Values estimated by a neural network for real and hypothetical materials (not calculations):

ML-r²SCAN+rVV10 gives amorphous Si69N12H9O10 at 2.140 g/cm³ (remark: a learned potential made the glass) a mean bond distance of 2.155 Å.

ML-r²SCAN+rVV10 gives amorphous 65ZnO–18SnO2–17MgO (mol%) (remark: a learned potential made the glass) a mean bond distance of 2.012 Å.

ML-r²SCAN+rVV10 gives a-Hf0.82Al0.18O0.916N0.663 (remark: a learned potential made the glass) a mean bond distance of 2.091 Å.

ML-r²SCAN+rVV10 gives amorphous 86ZnO–10.4SnO2–3.6Ga2O3 (mol%) (remark: a learned potential made the glass) a mean bond distance of 1.988 Å.

ML-r²SCAN+rVV10 predicts that a-Ge22Sb11Ag35S32 (remark: a learned potential made the glass) has a mean bond distance of 2.644 Å.

ML-r²SCAN+rVV10 predicts that amorphous Fe82La18 oxide (remark: a learned potential made the glass) has a mean bond distance of 2.167 Å.

ML-r²SCAN+rVV10 predicts that amorphous Ta42Ni39Mg12La7 oxide (remark: a learned potential made the glass) has a mean bond distance of 2.065 Å.

ML-r²SCAN+rVV10 gives amorphous 29.9Ga2O3–39GeO2–31.2SnO2 (mol%) (remark: a learned potential made the glass) a mean bond distance of 1.918 Å.

ML-r²SCAN+rVV10 predicts that amorphous Ga39Ge19Se42 (remark: a learned potential made the glass) has a mean bond distance of 2.479 Å.

ML-r²SCAN+rVV10 gives Zr67Si33 metallic glass (density 2.362 g/cm³) (remark: a learned potential made the glass) a mean bond distance of 2.697 Å.

ML-r²SCAN+rVV10 predicts that a-Ge18Sn12Hf63Se7 (remark: a learned potential made the glass) has a mean bond distance of 2.960 Å.

ML-r²SCAN+rVV10 predicts that amorphous 26.9Ta2O5–21Nb2O5–20.2Y2O3–31.9ZrO2 (mol%) (remark: a learned potential made the glass) has a mean bond distance of 2.098 Å.

ML-r²SCAN+rVV10 gives a-W0.9Lu0.06La0.04O1.14N1.14 (remark: a learned potential made the glass) a mean bond distance of 2.063 Å.

ML-r²SCAN+rVV10 gives amorphous Si64Y26Mg10 oxide (remark: a learned potential made the glass) a mean bond distance of 1.910 Å.

ML-r²SCAN+rVV10 gives amorphous Zr65Co29Al6 oxynitride with 38% N (remark: a learned potential made the glass) a mean bond distance of 2.119 Å.

ML-r²SCAN+rVV10 gives a-Al80N20 (density 2.463 g/cm³) (remark: a learned potential made the glass) a mean bond distance of 2.199 Å.

ML-r²SCAN+rVV10 predicts that a-Sn12Sb10Se63Te15 (remark: a learned potential made the glass) has a mean bond distance of 2.596 Å.

ML-r²SCAN+rVV10 gives a-Sb40In12Te48 (remark: a learned potential made the glass) a mean bond distance of 2.906 Å.

ML-r²SCAN+rVV10 predicts that a-Ga25Sb4Te45Se26 (remark: a learned potential made the glass) has a mean bond distance of 2.617 Å.

ML-r²SCAN gives amorphous Co47Fe31B22 (remark: a learned potential made the glass) a mean bond distance of 2.425 Å.

ML-r²SCAN+rVV10 gives amorphous Si54Ni36La10 oxide (remark: a learned potential made the glass) a mean bond distance of 1.901 Å.

ML-r²SCAN+rVV10 predicts that amorphous P11Se51Te38 (remark: a learned potential made the glass) has a mean bond distance of 2.525 Å.

ML-r²SCAN+rVV10 gives amorphous 88SiO2–12MgO (mol%) (remark: a learned potential made the glass) a mean bond distance of 1.667 Å.

ML-r²SCAN predicts that Fe57Zn21Co22 metallic glass (remark: a learned potential made the glass) has a mean bond distance of 2.590 Å.

ML-r²SCAN predicts that amorphous Ni81P14In5 (remark: a learned potential made the glass) has a mean bond distance of 2.491 Å.

ML-r²SCAN+rVV10 gives amorphous Zn37As18Sb7Te38 (remark: a learned potential made the glass) a mean bond distance of 2.616 Å.

ML-r²SCAN+rVV10 predicts that amorphous Si76Cu24 oxide (remark: a learned potential made the glass) has a mean bond distance of 1.704 Å.

ML-r²SCAN predicts that amorphous N62Co25B5P8 (remark: a learned potential made the glass) has a mean bond distance of 2.083 Å.

ML-r²SCAN+rVV10 predicts that a-Ge40Si17S43 (remark: a learned potential made the glass) has a mean bond distance of 2.320 Å.

ML-r²SCAN+rVV10 predicts that amorphous Al52Ti48 oxynitride with 46% N (remark: a learned potential made the glass) has a mean bond distance of 1.935 Å.

ML-r²SCAN+rVV10 predicts that a-B72H17Si7O4 (density 2.177 g/cm³) (remark: a learned potential made the glass) has a mean bond distance of 1.803 Å.

ML-r²SCAN predicts that Co82Zr11B7 metallic glass (remark: a learned potential made the glass) has a mean bond distance of 2.550 Å.